| Formula | Space group | System | Functional | Remark | (+1/0) charge transition level above the VBM [eV] |
|---|---|---|---|---|---|
| Li$_{4}$SbV$_{3}$O$_{12}$ | R3 | Li on the Sb site | ML-r²SCAN with HSE06 band edges | further charges may be stable | 1.50 |
| Ir2S3 | Pbcn | interstitial Cu | ML-r²SCAN with HSE06 band edges | further charges may be stable | 1.74 |
| Ag2CaSnS4 | I-4 | Sc on Ca's site | ML-HSE06 | further charges may be stable | 1.93 |
| SrAl$_{2}$S$_{4}$ | Pnma | Cl replacing S | ML-HSE06 | further charges may be stable | 3.60 |
| MgMnGa$_{4}$Se$_{8}$ | C2 | Br replacing Se | ML-HSE06 | further charges may be stable | 2.21 |
| PbBiO$_{2}$I | I4mm | Pb monovacancy | ML-HSE06 | further charges may be stable | 0.26 |
| Cu$_{2}$MoO$_{4}$ | P$\bar{1}$ | C replacing O | ML-r²SCAN with HSE06 band edges | further charges may be stable | 0.62 |
| In$_{2}$(CN$_{2}$)$_{3}$ | R$\bar{3}$c | In on the N site | ML-r²SCAN with HSE06 band edges | further charges may be stable | 2.40 |
| Lu$_{2}$WO$_{6}$ | P2$_{1}$2$_{1}$2$_{1}$ | Zr replacing Lu | ML-HSE06 | further charges may be stable | 3.98 |
| BaPt$_{2}$S$_{3}$ | P4$_{1}$2$_{1}$2 | Cl replacing S | ML-DD-RSH-CAM | further charges may be stable | 1.79 |
| Cu$_{2}$InGaO$_{4}$ | P$\bar{3}$m1 | Sn replacing In | ML-HSE06 | further charges may be stable | 1.79 |
| AgMgNbO$_{4}$ | I$\bar{4}$ | O monovacancy | ML-DD-RSH-CAM | further charges may be stable | 3.02 |
| Ba$_{4}$S$_{3}$Se | R3m | F replacing Se | ML-HSE06 | further charges may be stable | 3.03 |
| HgIn4P4S | R3m | Sn on In's site | ML-HSE06 | further charges may be stable | 1.15 |
| ScSiSe3 | R-3 | Sb on Se's site | ML-r²SCAN+rVV10 with HSE06 band edges | further charges may be stable | 0.85 |
| TmMoO$_{4}$F | C2/m | N replacing O | ML-r²SCAN with HSE06 band edges | further charges may be stable; 4f levels left out | 1.77 |
| BiGa2S4 | P4/nnc | B on S's site | ML-r²SCAN with HSE06 band edges | further charges may be stable | 1.09 |
| Y$_{4}$C$_{7}$ | P2$_{1}$/c | B replacing C | ML-HSE06 | further charges may be stable | 0.13 |
| scheelite-type ZrGeO$_{4}$ | - | Zr self-interstitial | ML-HSE06 | further charges may be stable | 4.57 |
| Be$_{5}$Lu$_{6}$O$_{14}$ | Cm | S replacing Be | ML-DD-RSH-CAM | further charges may be stable | 3.18 |
| LiBeP | P4/nmm | vanadium replacing Be | ML-HSE06 | further charges may be stable | 0.63 |
| MgTe | P6$_{3}$/mmc | F replacing Te | ML-HSE06 | further charges may be stable | 1.52 |
| SrGa$_{3}$ON$_{3}$ | P1 | O on the N site | ML-HSE06 | further charges may be stable | 3.01 |
| ZrMo$_{2}$O$_{8}$ | C2/m | interstitial H atom | ML-r²SCAN+rVV10 with HSE06 band edges | further charges may be stable | 3.49 |
| Zn$_{2}$PN$_{3}$ | Cmc2$_{1}$ | N self-interstitial | ML-HSE06 | further charges may be stable | 1.51 |
| Ca$_{2}$MgN$_{2}$ | I4/mmm | La replacing Ca | ML-r²SCAN with HSE06 band edges | further charges may be stable | 1.49 |
| CaS | Fm$\bar{3}$m | F replacing S | ML-r²SCAN with HSE06 band edges | further charges may be stable | 3.37 |
| Cu$_{2}$SiSeS$_{2}$ | Imm2 | Zr replacing Cu | ML-HSE06 | further charges may be stable | 1.05 |
| GeAs2Se4 | R-3m | Se vacancy | ML-DD-RSH-CAM | further charges may be stable | 0.47 |
| CuScS$_{2}$ | P3m1 | Mg replacing Cu | ML-r²SCAN with HSE06 band edges | further charges may be stable | 1.87 |
| Tb2S3 | Pnma | Cl on S's site | ML-DD-RSH-CAM | further charges may be stable; 4f levels left out | 1.42 |
| AcCoN$_{3}$ | C2/m | Ac on the N site | ML-HSE06 | further charges may be stable | 1.12 |